Approximate values: calculated results with some random noise added.

[approximate r2SCAN with hybrid band edges, after melting in r2SCAN] The valence band offset E$_{v}$(semiconductor) − E$_{v}$(insulator) for Hf$_{x}$Si$_{1-x}$O$_{2}$ (x = 0.9) on a Ge substrate (remark: this method failed its lab check) is about 2.61 eV.
Note that the approximate r2SCAN with HSE06 band edges Schottky barrier Φ$_{p}$ for TiNi on InGaAs2(001) (remark: this method failed its lab check) is 0.60 eV.
Note on P4/mmm TiAl(101) on P42/mnm SnO2(101) (remark: this method failed a lab check: a barrier's change between two metals on one substrate): Schottky barrier Φ$_{p}$ with approximate r2SCAN+rVV10 with HSE06 band edges is about 3.2 eV.
Going by approximate r2SCAN with HSE06 band edges, the Schottky barrier Φ$_{p}$ for LaH2 on Si(111) (remark: this method failed its lab check) should be 1.33 eV.
According to approximate r2SCAN+rVV10 with HSE06 band edges, the Schottky barrier Φ$_{p}$ for the Ir$_{2}$Si(010) (Pnma)/MoS$_{2}$(0001) (P6$_{3}$/mmc) interface (remark: this method failed a lab check: a barrier's change between two metals on one substrate) equals 0.83 eV.
Turning to a NbGa$_{3}$ contact to AlGaN$_{2}$(000$\bar{1}$) (remark: this method failed its lab check), the approximate r2SCAN with HSE06 band edges Schottky barrier Φ$_{p}$ amounts to about 2.84 eV.
The approximate r2SCAN+rVV10 with HSE06 band edges number for the Schottky barrier Φ$_{p}$ of Fm-3m YP(100) on Fm-3m MnSe(100) (remark: this method failed a lab check: a barrier's change between two metals on one substrate) is about 0.2 eV.
When largely disordered Y3Ru on amorphous HfO2 with 7 O/nm² between them (remark: a learned potential made the glass; doubtful) is treated with approximate r2SCAN with HSE06 band edges, the Schottky barrier Φ$_{p}$ is 4.14 eV.
